Surrogate-model predictions

Compound; Method; Remark; Work of separation [J/m²]
Fe(110) (Im-3m) covered by Sc2C(01-11) (P-3m1); surrogate r2SCAN+rVV10; -; 3.44
P6/mmm VB2(10-12) on Pm-3m PdCu3(100); surrogate r2SCAN+rVV10; -; 3.72
ZnO(0001)A (P63mc) covered by CdF2(111) (Fm-3m); surrogate r2SCAN+rVV10; -; 1.48
Fm-3m Ca(110) on Pnnm RuSb2(010); surrogate r2SCAN+rVV10; this method failed a lab check: work of separation; 2.14
BaSe(100) (Fm-3m) covered by Ir(100) (Fm-3m); surrogate r2SCAN+rVV10; this method failed a lab check: work of separation; 1.56
MgRh2O4(110) (Fd-3m) covered by Na(110) (Im-3m); surrogate r2SCAN+rVV10; this method failed a lab check: work of separation; 2.67
P63/mmc Er(10-11) on I4/mmm TaNi2(001); surrogate r2SCAN+rVV10; -; 3.9
Sc2O2S(0001) (P63/mmc) covered by NbAs2(20-1) (C2/m); surrogate r2SCAN+rVV10; this method failed a lab check: work of separation; 0.62